Estimates, from a fitted model

# ML-estimated formation enthalpy [eV/atom]; ML-estimated melting point T_m [K]; ML-estimated α_L [10⁻⁶/K]; ML-estimated Vickers hardness [gigapascals]; ML-estimated compression modulus [GPa]
AsF12GeLi3 | -2.71 551 24 1.68 27.9
Se13Si4 | -0.40 645 22 0.82 13.2
Ba2Ga2O11S2 | -2.35 1369 13 4.05 67
FeH3O3 [P2_1/c] | -1.26 717 16 3.90 56
FNSi [Cmc2_1] | -2.19 1276 9 13.4 68
Ba2Ca | -0.05 969 20 0.482 11.4
neodymium digermanate | -2.90 1739 8 7.8 133
Br2H8O4Zn [Pbcn] | -1.08 496 26 0.81 20.2